crystal & symmetry & system & functional & remark & trap level E$_{t}$ − E$_{v}$ (0/+1) [eV] \\
\hline
orthorhombic Zn$_{2}$GaO$_{2}$N & Cmc2$_{1}$, no. 36 & point defect $\mathrm{F_{O}}$ & ML-HSE06 & further charges may be stable & 2.64 \\
IrP2 & P21/c & Ge on P's site & ML-DD-RSH-CAM & further charges may be stable & 0.03 \\
SrTi2O5 & Pnma & interstitial O & ML-r²SCAN with HSE06 band edges & further charges may be stable & 1.24 \\
triclinic SrSe$_{2}$O$_{5}$ & P-1, no. 2 & point defect $\mathrm{Se_{Sr}}$ & ML-r²SCAN with HSE06 band edges & further charges may be stable & 1.78 \\
orthorhombic LiBa$_{4}$GaSb$_{4}$ & I222, no. 23 & point defect $\mathrm{Fe_{Ga}}$ & ML-r²SCAN+rVV10 with HSE06 band edges & further charges may be stable & 0.13 \\
PrHo3S6 & P21/m & S vacancy & ML-r²SCAN with HSE06 band edges & further charges may be stable; 4f levels left out & 1.73 \\
trigonal LaThBO$_{5}$ & P3$_{1}$, no. 144 & point defect $\mathrm{B_{Th}}$ & ML-r²SCAN with HSE06 band edges & further charges may be stable & 1.35 \\
monoclinic Cs$_{2}$AuBi & P2$_{1}$/m, no. 11 & point defect $\mathrm{Se_{Bi}}$ & ML-DD-RSH-CAM & further charges may be stable & 1.47 \\
monoclinic LuTaO$_{4}$ & P2/c, no. 13 & point defect $\mathrm{Ta_{Lu}}$ & ML-DD-RSH-CAM & further charges may be stable & 5.65 \\
rhombohedral Sm$_{3}$IrO$_{6}$ & R-3, no. 148 & point defect $\mathrm{Sm_{i}}$ & ML-r²SCAN with HSE06 band edges & further charges may be stable; 4f levels left out & 1.07 \\
RhAsSe & P213 & Cl on Se's site & ML-r²SCAN with HSE06 band edges & further charges may be stable & 1.39 \\
La2MnAlS6 & P21/c & S on La's site & ML-HSE06 & further charges may be stable & 0.50 \\
tetragonal SrS$_{3}$ & P-42$_{1}$m, no. 113 & point defect $\mathrm{O_{S}}$ & ML-DD-RSH-CAM & further charges may be stable & 0.65 \\
orthorhombic SrAgAsO$_{4}$ & Cmcm, no. 63 & point defect $\mathrm{Pt_{Ag}}$ & ML-HSE06 & further charges may be stable & 2.03 \\
tetragonal SrSc$_{2}$SiO$_{6}$ & P4/nmm, no. 129 & point defect $\mathrm{Br_{O}}$ & ML-r²SCAN with HSE06 band edges & further charges may be stable & 4.71 \\
MgInGaSe4 & I-4 & Zn on In's site & ML-r²SCAN with HSE06 band edges & further charges may be stable & 0.29 \\